Machine-learning estimates, not calculations

Q: What does surrogate HSE06 give for one Mn atom in an interstitial position paired with substitutional In on the Hf site at nearest-neighbour distance in monoclinic HfO2 (space group P21/c) (remark: shallow levels aren't counted)?
A: The transition level above valence band (+4/+3) is 0.9 eV.

Task: estimate the estimated HSE06 result for the Na_Si-V_Si complex in 4H-SiC (remark: shallow levels aren't counted).
Answer: ε(0/-1) above the valence band maximum 1.02 eV

Task: estimate the ML-predicted HSE06 result for In in place of one Zr atom next to substitutional Ni on the Zr sublattice in monoclinic ZrO2 (remark: shallow levels aren't counted).
Answer: energy of the 0/-1 transition above the valence band top 0.99 eV